All results below come from a machine-learned surrogate that estimates what the named method would give; none is a calculation or measurement. Some random noise has been added.

Question: For substitutional H on the O site in the first coordination shell of one Sc atom in an interstitial position in Si2N2O, what is the pair binding energy (energy of the isolated neutral defects minus that of the neutral pair) in estimated HSE06? Answer: 1.8 eV.
When a defect pair in hexagonal La2O3 with a single O vacancy next to the vanadium-on-La substitution is treated with estimated HSE06, the binding energy (drop in energy from two distant neutral defects to one neutral pair) is 0.0 eV.
The estimated HSE06 functional places the pair stabilization energy (energy saved by combining two neutral defects into a neutral complex) for monoclinic ZrO2 with the Co-on-Zr substitution sitting right next to the Na-on-Zr substitution at 0.0 eV.
Evaluating the pair stabilization energy (energy saved by combining two neutral defects into a neutral complex) for the centre in fluorite CeO2 resulting from the capture of one Pt atom in an interstitial position by a vacancy left by a missing O atom with estimated HSE06 gives about 1.50 eV.
For a system consisting of an extra Co atom between lattice sites and one Re atom in place of a host Zn atom in adjacent positions in the zinc-blende ZnTe lattice, the estimated HSE06 association energy (energy released on pairing, with all species neutral) is 2.2 eV.
Turning to an adsorbed Ni atom in the first coordination shell of As substituting for Se in monolayer MoSe2, the estimated HSE06 binding energy (cost of moving the two defects far apart, all species neutral) amounts to 2.4 eV.
The entry for the first-neighbour pair formed by the Si_Mo substitutional defect and Br at a site normally held by S in bulk 2H-MoS2 records the estimated HSE06 pair binding energy (neutral charge states, negative if unbound) as 1.57 eV.
Note that the estimated HSE06 pair binding energy (neutral charge states, negative if unbound) for a complex of Zr on the Ga sublattice and the Li-on-Ga substitution at nearest-neighbour separation in In0.5Ga0.5As, with In and Ga in alternate (001) planes (the real alloy is mostly random) is 1.29 eV.
Going by estimated HSE06, the binding energy (drop in energy from two distant neutral defects to one neutral pair) for Br occupying one O site and As substituting for O in adjacent positions in the bixbyite Sc2O3 lattice should be 2.9 eV.
We report the estimated HSE06 complex binding energy (sum of the two neutral formation energies minus that of the neutral pair) for O at an interstitial site adjacent to the Ag_i defect in zinc-blende ZnTe as 1.6 eV.
For a system consisting of As substituting for O and Bi substituting for Zr side by side in monoclinic ZrO2, the estimated HSE06 association energy (energy released on pairing, with all species neutral) is 4.4 eV.
In the estimated HSE06 description of the Ca_Ti substitutional defect in the first coordination shell of one Mo atom in an interstitial position in anatase TiO2 (remark: all defects neutral), the defect-pair binding energy is 4.4 eV.
Turning to substitutional Pd on the B site and interstitial S in adjacent positions in the bulk hexagonal BN lattice, the estimated HSE06 pair binding energy (neutral charge states, negative if unbound) amounts to about 2.2 eV.
The estimated HSE06 value of the binding energy (separated minus paired, all defects neutral) for H on the S sublattice and interstitial Zn on neighbouring sites in WS2 (P63/mmc) is 1.1 eV.
For a system consisting of cubic BN with the Ta interstitial sitting right next to Cr at an interstitial site (remark: all defects neutral), the estimated HSE06 defect-defect binding energy is about 3.6 eV.
